ML-DFT (r2SCAN) predicts that a-Zr-Nb (47 at.% Nb, balance Zr) (remark: a learned potential made the glass) has a density ρ of 7.3 g/cm3.

ML-r2SCAN with HSE06's shift gives melt-quenched amorphous titanium aluminum oxide (Al/(Ti+Al) = 0.31) (remark: a learned potential made the glass; this method failed a lab check) a predicted Tauc gap of 4.1 eV.

ML-r2SCAN+U predicts that BiTiWO6 (space group C2) (remark: without LO-TO splitting) has a highest phonon wavenumber at q = 0 (without LO–TO splitting) of 802 cm-1.

ML-DFT (r2SCAN) predicts that ScAs on a CdTe (110) substrate has a specific interface energy γi of 0.4 J/m^2.

ML-HSE06+SOC predicts that the junction between Zn0.6875Mg0.3125S0.1875Se0.8125 and In0.1875Al0.5Ga0.3125As0.375P0.625 on Ge(110) (remark: this method failed a lab check) has a valence band step from In0.1875Al0.5Ga0.3125As0.375P0.625 to Zn0.6875Mg0.3125S0.1875Se0.8125 of -0.9 eV.

ML-r2SCAN+rVV10 with HSE06 band edges gives Fm-3m Al(100) on I41/a CaMoO4(101) (remark: this method failed a lab check) an electron barrier height of 0.4 eV.

ML-r2SCAN+U predicts that Na2CdF4 (space group Fd-3m) (remark: without LO-TO splitting) has a highest phonon wavenumber at q = 0 (without LO–TO splitting) of 436 cm-1.

ML-r2SCAN+rVV10 with HSE06 band edges gives a substitutional zirconium impurity at the polonium site in MgPo (magnesium polonide) (space group R3m) (in the growth that favours it most) (remark: further charges may be stable) a midgap formation energy of 3.3 eV.

ML-hybrid DFT (HSE06) predicts that melt-quenched amorphous YSrON (34.6 at.% Y, 9.8 at.% Sr, 43.4 at.% O and 12.2 at.% N) (remark: a learned potential made the glass) has a predicted band gap including tail states of 3.1 eV.

ML-r2SCAN+rVV10 gives C13H10N4S4 (space group P1) an E_f of 0.1 eV/atom.

ML-DFT (r2SCAN) gives melt-quenched amorphous zirconium scandium oxide (Sc/(Zr+Sc) = 0.3) (remark: a learned potential made the glass) an εs of 23.

ML-DFT (r2SCAN) gives a neutral zinc vacancy in Ca9Np4Zn3Se2O16 (space group P3_121) (Zn-rich) a defect formation energy of 0.3 eV.